Surrogate-model predictions

We ran ML-estimated r2SCAN+rVV10 on hexagonal Tb(0001)/cubic Yb(100) and found that its work of interfacial separation is 1.67 J/m². We ran ML-estimated r2SCAN+rVV10 on orthorhombic Sr₂PdO₃(001)/cubic TiCoSb(110) and found that its work of interfacial separation is 1.46 J/m². We ran ML-estimated r2SCAN+rVV10 on trigonal SiO₂(01-11)/tetragonal CaCrO₄(100) and found that its work of interfacial separation is 1.28 J/m². When cubic Cu(110)/tetragonal TaRu(101) is calculated with ML-estimated r2SCAN+rVV10, the work of interfacial separation is 3.94 J/m².